Within ML-r²SCAN, Nb₃Tc (space group P4/mmm) is found to have a rigidity modulus of 80 GPa. F_Se in Cu₂MgSiSeS₃ (space group Cm) was studied in ML-HSE (remark: further charges may be stable), where its transition level ε(0/−) measured from the VBM equals 1.85 eV. Sn(100) on Al-ended Ti2AlN(0001) (211 MAX structure) was studied in ML-r²SCAN+rVV10 (remark: this method failed a lab check), where its ideal work of separation equals 1.53 J m-2. AlAg5Cu4 (space group P-1) was studied in ML-r²SCAN, where its predicted energy band gap equals 0.00 eV. Si₀.₈₇Ta₀.₁₃O₁.₄₈N₀.₃₉ glass was studied in ML-r²SCAN (remark: a learned potential made the glass), where its ΔE_form equals -2.43 eV/atom. Pt3Ga2 (space group P63/mmc) was studied in ML-r²SCAN, where its predicted energy band gap equals 0.00 eV. Within ML-r²SCAN, neutral Vac_In in GdMgIn (space group P6̄2m) (μ_In at the In-rich limit) is found to have an energy of formation of 2.49 eV. Within ML-r²SCAN, (In₂O₃)₀.₄₂₅(GeO₂)₀.₃₇₃(La₂O₃)₀.₀₆₇(HfO₂)₀.₁₃₄ glass (remark: a learned potential made the glass) is found to have a static relative permittivity of 15.4.